Surrogate-model predictions

crystal  theory  remark  result
Zn(0001) on Al-ended Nb2AlC(0001) (211 MAX structure)  surrogate r2SCAN+rVV10  this method has passed no lab check, and failed one on pairs that react  interfacial cleavage energy 1.81 J m⁻²
hexagonal MgB2(10-10)/orthorhombic InPO4(001) junction  surrogate r2SCAN+rVV10  this method failed a lab check: work of separation  work of separation (WoS) 2.11 J m⁻²
cubic V3Sb(100)/fcc Pd(100) junction  surrogate r2SCAN+rVV10  -  work of separation (WoS) 4.41 J m⁻²
cubic ZnS(110)/orthorhombic Ca3GeO(121) junction  surrogate r2SCAN+rVV10  -  work of separation (WoS) 1.39 J m⁻²
bcc Ta(110)/M'-GdTaO4(001) junction  surrogate r2SCAN+rVV10  this method failed a lab check: work of separation  work of separation (WoS) 1.96 J m⁻²
Pnma FeB(210) on I4/mmm Ba2ZnN2(001)  surrogate r2SCAN+rVV10  this method failed a lab check: work of separation  work of separation (WoS) 1 J m⁻²
hexagonal LaCu2(10-11)/cubic CoGa(110) junction  surrogate r2SCAN+rVV10  -  work of separation (WoS) 2.66 J m⁻²
cubic ScB12(110)/rock-salt NdTe(100) junction  surrogate r2SCAN+rVV10  -  work of separation (WoS) 2.06 J m⁻²
cubic GeTe(100)/orthorhombic Pb2OClF(010) junction  surrogate r2SCAN+rVV10  -  work of separation (WoS) 0.36 J m⁻²
Pnnm CaCl2(110) on R-3m KBiS2(10-14)  surrogate r2SCAN+rVV10  -  work of separation (WoS) 0.45 J m⁻²
tetragonal TiSb2(110)/rhombohedral SrCN2(01-12) junction  surrogate r2SCAN+rVV10  this method failed a lab check: work of separation  work of separation (WoS) 0.49 J m⁻²
CuZn(110)/ThO2(111) (fluorite type) interface  surrogate r2SCAN+rVV10  this method failed a lab check: a work of adhesion's change between two substrates  interfacial cleavage energy 0.76 J m⁻²